Machine-learning estimates, not calculations

Co<sub>2</sub>MnGe(111) (Fm-3m) on a WC(10-11) (P-6m2) substrate by ML-predicted r2SCAN+rVV10 -> work of separation 5 J/m²
PdSi(011) (Pnma) on a PaIr<sub>3</sub>(110) (Pm-3m) substrate by ML-predicted r2SCAN+rVV10 -> work of separation 3.97 J/m²
Pm-3m TbMg(100) on P4/nmm LaCuOS(001) by ML-predicted r2SCAN+rVV10 (remark: this method failed a lab check: work of separation) -> work of separation 2.63 J/m²
P63/mmc Hf(0001) on Cmcm Al2TiO5(010) by ML-predicted r2SCAN+rVV10 (remark: this method failed a lab check: work of separation) -> work of separation 2.41 J/m²